- Ti4NiIr in P4/mmm, (001) surface: ML-DFT (r2SCAN) vacuum work function 4.22 eV
- NbRb3TeS3 in No. 26: ML-QSGW predicted VBM–CBM gap 4.19 eV
- V2AlC(10-10) grown on TlBr(110): ML-r2SCAN+rVV10 (remark: this method failed a lab check) work of separation (WoS) 0.70 J m⁻²
- ReBe3O3N2H in No. 6, v(O): ML-hybrid DFT (HSE06) (remark: further charges may be stable) charge-state transition level (0/+1) referenced to the VBM 1.13 eV
- RbLiB2H8 in No. 36, neutral v(B), boron-rich environment: ML-DFT (r2SCAN) ΔE_f 2.91 eV
- WZnRa2O6 in No. 225, (210) surface, from the bulk band edges: ML-hybrid DFT (HSE06) IP 5.69 eV
- AgInZrSe3 in P21/m: ML-r2SCAN and r2SCAN+rVV10 ε_s 40.6
- amorphous B46Ir39Pb15: ML-DFT (r2SCAN) (remark: a learned potential made the glass) mass per unit volume 12.54 g/cc
- Mn3Li3O8 in No. 212, neutral v(O), oxygen-rich environment: ML-DFT (r2SCAN) ΔE_f 1.15 eV
- MgRhCa in No. 62: ML-DFT (r2SCAN) B_0 64 GPa
- CoGa4 in R3m: ML-DFT (r2SCAN) predicted VBM–CBM gap 0.00 eV
- GaSb(110) grown on Sr2PdO3(001): ML-r2SCAN+rVV10 (remark: this method failed a lab check) work of separation (WoS) 0.37 J m⁻²
- Al4Ga2NiLa in No. 123: ML-DFT (r2SCAN) electrical resistivity at 300 K 14.1 micro-ohm cm
- Ir(001) on Nb2O5(110) (B-type pentoxide structure): ML-r2SCAN+rVV10 with HSE06 band edges electron injection barrier 1.36 eV
- NaBH4 (sodium tetrahydridoborate) in No. 137, (112) surface, from the bulk band edges: ML-DFT (r2SCAN) IP 7.73 eV
- FrBaNbS4 in P21/m: ML-hybrid DFT (HSE06) predicted VBM–CBM gap 3.25 eV
- CsFeS2O8 in No. 147: ML-r2SCAN+U and HSE06 ε_s 7.5
- Sn2Tl2O7 in No. 227, (111) surface: ML-RPBE RPBE adsorption energy of Cl 0.23 eV
- Mg3Te2S in No. 9: ML-hybrid DFT (HSE06) electronic dielectric constant 4.69
- SnIn3Cr2K2S9 in No. 12: ML-DFT (r2SCAN) ε_s 17.5
- BiPbTl3 in No. 12, (001) surface: ML-r2SCAN+rVV10 surface energy per unit area 0.43 J m⁻²
- Cd3Zr3O in No. 227, (331) surface: ML-r2SCAN+rVV10 surface energy per unit area 1.54 J m⁻²
- Sr3TeO4 in C2/m: ML-r2SCAN+U and HSE06 ε_s 15.1
- I41md NbP(001) on P-3m1 PtS2(0001): ML-r2SCAN+rVV10 (remark: this method failed a lab check) work of separation (WoS) 2.76 J m⁻²